Properties predicted by machine learning for known or invented materials

With ML-r2SCAN, we obtain for LaAl$_2$ (lanthanum dialuminide) in Fd$\bar{3}$m an incompressibility of 70 GPa.

Calculations on Th$_4$Nb$_{12}$C$_{15}$ in P3m1 with ML-r2SCAN yield an incompressibility of 238 GPa.

Calculations on Ba$_4$NdAgPb$_{12}$S$_{18}$ in Cm with ML-r²SCAN+rVV10 yield an incompressibility of 50 GPa.

With ML-r2SCAN, we obtain for Sr$_2$YRuO$_6$ (strontium yttrium ruthenate) in P2$_1$/c an incompressibility of 151 GPa.

With ML-r2SCAN, we obtain for Hf$_7$W in I4/mmm an incompressibility of 116 GPa.

Calculations on Nd14O20Se in P-3 with ML-r²SCAN+U yield an incompressibility of 123 GPa.

Calculations on Ag$_3$VTe$_4$ in P$\bar{4}$3m with ML-r2SCAN yield an incompressibility of 18 GPa.

With ML-r²SCAN+rVV10, we obtain for Zn$_2$InNS$_2$ in Imm2 an incompressibility of 97 GPa.

Calculations on ZrTeSe$_4$ in C2/m with ML-r²SCAN+rVV10 yield an incompressibility of 30 GPa.

Calculations on BaMg$_6$Ni$_2$Te$_2$S$_4$O$_3$ in Pmmn with ML-r²SCAN+rVV10 yield an incompressibility of 69 GPa.

Calculations on Y2DyPt3Si4 in P-4m2 with ML-r2SCAN yield an incompressibility of 138 GPa.

Calculations on Mg3Zr4ZnGa4 in P63/mmc with ML-r2SCAN yield an incompressibility of 94 GPa.